{"compound": "Ni₂₉Ir₂O₃₂", "space_group": "#69", "method": "ML-r2SCAN+U+rVV10 and HSE06", "electronic part of the relative permittivity (ε_el)": 5.4}
{"compound": "Ca₅GeP₆", "space_group": "#62", "method": "ML-r2SCANh", "electronic part of the relative permittivity (ε_el)": 8}
{"compound": "Al3In2Bi5Se9O6", "space_group": "Cmc21", "method": "ML-DFT-r2SCAN", "electronic contribution to the dielectric constant from r2SCAN": 8}
{"compound": "YAgSeO", "space_group": "#4", "method": "ML-DFT-HSE06", "electronic part of the relative permittivity (ε_el)": 6.1}